| Formula | Space group | System | Functional | Remark | Result |
|---|---|---|---|---|---|
| Ni₃Ge₄(310) | No. 12 | - | an ML model of the study of adsorption in HSE06+D4 (starting from r2SCAN+rVV10's structures) | - | HSE06+D4 adsorption energy of hydrogen -0.16 eV |
| amorphous Si60Ta40 oxide | - | - | ML-r2SCAN meta-GGA | a learned potential made the glass | energy of formation (E_form) -2.92 eV atom⁻¹ |
| Ba₃Mg₉Ag₂ | No. 71 | - | ML-r2SCAN meta-GGA | - | resistivity ρ at 300 K 52 μΩ cm |
| Tl₄OBr₂ | No. 38 | at 300 K | ML-r2SCAN meta-GGA | - | lattice contribution to thermal conductivity in the isotopically pure limit 0.45 W/(m K) |
| TaNi₈Ge₃Rh₅ | No. 156 | - | ML-r2SCAN meta-GGA | - | ΔE_f -0.28 eV atom⁻¹ |
| SrSnO₃(001) (orthorhombic perovskite type) covered by Zn(0001) | - | - | ML-r2SCAN+rVV10 with HSE06 band edges | - | n-type Schottky barrier height 0.20 eV |
| amorphous 59.1TiO₂·25.8Ta₂O₅·15.1ZrO₂ | - | - | ML-r2SCAN with HSE06's shift | a learned potential made the glass; this method failed a lab check | predicted Tauc gap energy E_T 4.24 eV |
| Mg4Pd8PbSn3 | Pm-3m | (111) surface | ML-r2SCAN meta-GGA | - | workfunction 4.10 eV |